Surrogate-model predictions

ML-predicted HSE06 gives the Mo_Ga-Ta_Ga complex in β-Ga2O3 (remark: shallow levels aren't counted) an energy of the +3/+2 transition above the valence band top of 2.4 eV.

surrogate HSE06 predicts that N on As's site next to W on Ga's site in cubic GaAs has an equilibrium binding energy at the valence band's top of -0.11 eV.

ML-predicted HSE06 gives titanium at a tungsten site paired with interstitial fluorine in tungstenite (WS2) (P63/mmc) a binding energy, neutral complex from neutral partners of 0.39 eV.

ML-estimated r2SCAN predicts that Cr migration by the interstitial mechanism in WSe2 (P63/mmc) (bulk 2H, charge +1) has an energy barrier for diffusion (excluding formation) of 0.92 eV.

ML-estimated r2SCAN gives the interstitial Co atom with charge 0 in ZnS (zinc-blende) a migration barrier of 0.45 eV.

ML-HSE06 predicts that F at an interstitial site immediately neighbouring the Si-on-Sb substitution in zinc-blende GaSb has a binding energy (Fermi level at the conduction band's bottom) of -0.13 eV.

surrogate HSE06 predicts that Be at a Si site paired with a H atom at an interstitial site in diamond cubic Si has a binding energy (positive if they attract) (Fermi level at the valence band's top) of 1.59 eV.

surrogate HSE06 gives Cl on Ge's site next to S on Ge's site in diamond-cubic Ge a binding energy, neutral complex from neutral partners of 1.15 eV.

ML-estimated HSE06 gives a H atom at an interstitial site beside W at a Sc site in C-type Sc2O3 (remark: shallow levels aren't counted) a ε(+3/+2) measured down from the conduction band edge of 3.05 eV.

ML-estimated HSE06 predicts that carbon in place of one nitrogen atom next to an iron atom at an interstitial site in wurtzite GaN has a defect-pair binding energy for C_N(0) + Fe_i(+2) → C_N–Fe_i(+2) of 1.81 eV.

surrogate HSE06 predicts that the nearest-neighbour configuration of Sc on the Al sublattice and one Ca atom in place of a host Al atom in wurtzite AlN (P63mc) (remark: shallow levels aren't counted) has a +1/0 level, VBM-referenced of 0.51 eV.

surrogate HSE06 gives one Cl atom in an interstitial position next to an interstitial Cl atom in anatase TiO2 a stabilization energy of the pair in Cl_i(0) + Cl_i(0) → Cl_i–Cl_i(0) of 0.32 eV.